Estimates for ideal, clean interfaces

Task: estimate the estimated r2SCAN+rVV10 result for a P4₂/mnm IrO₂(100)/P6₃/mmc Co(101̄1) stack.
Answer: work of separation (WoS) 3.39 J m-2

Task: estimate the estimated r2SCAN+rVV10 result for I4/m Ti4O5(100) on Fm-3m NdTe(100).
Answer: work of separation (WoS) 1.61 J m-2

Task: estimate the estimated r2SCAN+rVV10 result for a Pm3̄m Ni₃Si(100)/Pm3̄m VTc(100) stack.
Answer: work of separation (WoS) 5.19 J m-2

Q: What does estimated r2SCAN+rVV10 give for an I4₁/a BaMoO₄(112)/Fd3̄m Si(100) stack?
A: The work of separation (WoS) is 1 J m-2.

Task: estimate the estimated r2SCAN+rVV10 result for Fm-3m Co2FeAl(110) on Ia-3 La2O3(110) (remark: this method failed a lab check: work of separation).
Answer: work of separation (WoS) 1.12 J m-2

Task: estimate the estimated r2SCAN+rVV10 result for a Fm3̄m CoSi₂(111)/Fm3̄m Rb₂Te(111) stack (remark: this method failed a lab check: work of separation).
Answer: work of separation (WoS) 0.51 J m-2

Task: estimate the estimated r2SCAN+rVV10 result for a P4/mbm Nb₃Si₂(110)/P4̄m2 InGaP₂(100) [zincblende (110)] stack (remark: this method failed a lab check: work of separation).
Answer: work of separation (WoS) 2.99 J m-2

Task: estimate the estimated r2SCAN+rVV10 result for Fd-3m Bi2Ru2O7(111) on Fm-3m Rh(111).
Answer: work of separation (WoS) 2.38 J m-2